Predictions of a model fitted to DFT (not simulated directly)

With ML-r2SCAN meta-GGA, we obtain for the (10-2) surface of Mn2V4O9 (space group P-1) a work function of 4.12 eV.
Calculations on monoclinic LaBSe3 (space group C2/m, #12) (at 300 K) with ML-r2SCAN+rVV10 yield a κ_lat without phonon-isotope scattering of 1.28 W/mK.
Calculations on tetragonal BaNd2CoO5 (space group P4/mbm, #127) with ML-r2SCAN meta-GGA yield an electron effective mass of 1.15 m_e.
With ML-r2SCAN with HSE06's shift, we obtain for amorphous 85SiO2·15BaO (remark: a learned potential made the glass; this method failed a lab check) an estimated Eg (Tauc) of 6.56 eV.
With ML-r2SCAN+rVV10, we obtain for cubic PbS(110) on an orthorhombic YAlO3(110) substrate, fit 2 (remark: this method failed a lab check) an interface separation energy of 0.86 J/m2.
Calculations on monoclinic CaNb2O(As4O13)(As2O7) (space group C2/m, #12) with ML-r2SCAN meta-GGA yield an ion-clamped dielectric constant of 3.45.
With ML-HSE06 + SOC, we obtain for the interface of Ge with Ge0.875Si0.125 on Si0.03Ge0.97(110) (remark: this method failed a lab check) a conduction-band offset (Si0.125Ge0.875 minus Ge) of 0.00 eV.
With ML-r2SCAN meta-GGA, we obtain for orthorhombic Ag5VS4F2 (space group Amm2, #38) (remark: without LO-TO splitting) a maximum zone-center phonon frequency (no LO-TO splitting) of 458 cm^-1.